Estimates for ideal, clean interfaces

According to ML-predicted r²SCAN+rVV10, I41/amd YSi2(001) on P-43m Cu3TaS4(110) (remark: this method failed a lab check: work of separation) has a work of separation of 0.9 J/m².

According to ML-predicted r²SCAN+rVV10, Ce(001) on V-ended SrVO3(001) (cubic perovskite structure) (remark: this method has passed no lab check, and failed one on pairs that react) has a work of separation of 3.1 J/m².

At the ML-predicted r²SCAN+rVV10 level, a trigonal TiTe2(0001)/hexagonal BaAgP(0001) stack (remark: this method failed a lab check: work of separation) shows a work of separation of 0.7 J/m².

At the ML-predicted r²SCAN+rVV10 level, a cubic Ir2P(100)/cubic Rh(111) stack shows a work of separation of 4.9 J/m².

At the ML-predicted r²SCAN+rVV10 level, an orthorhombic FeAl3Si2(001)/monoclinic SrBi2O4(100) stack (remark: this method failed a lab check: work of separation) shows a work of separation of 1 J/m².

At the ML-predicted r²SCAN+rVV10 level, a tetragonal ZrO2(001)/cubic KF(100) stack shows a work of separation of 0.7 J/m².

At the ML-predicted r²SCAN+rVV10 level, a cubic NdHg(100)/cubic YNiSb(110) stack (remark: this method failed a lab check: work of separation) shows a work of separation of 2.2 J/m².

According to ML-predicted r²SCAN+rVV10, a hexagonal Tm(10-11)/rhombohedral RbNdO2(0001) stack (remark: this method failed a lab check: work of separation) has a work of separation of 0.4 J/m².

According to ML-predicted r²SCAN+rVV10, a hexagonal NdGa2(10-11)/orthorhombic ZrPtGe(100) stack has a work of separation of 2.9 J/m².

According to ML-predicted r²SCAN+rVV10, a cubic TiW(111) [bcc (111)]/hexagonal Ti3AlC2(0001) stack has a work of separation of 4.3 J/m².

At the ML-predicted r²SCAN+rVV10 level, a tetragonal WSi2(001)/hexagonal C(0001) stack shows a work of separation of 0.5 J/m².

According to ML-predicted r²SCAN+rVV10, Im-3m Li(111) on P63/mmc WS2(0001) (remark: this method failed a lab check: work of separation) has a work of separation of 1.1 J/m².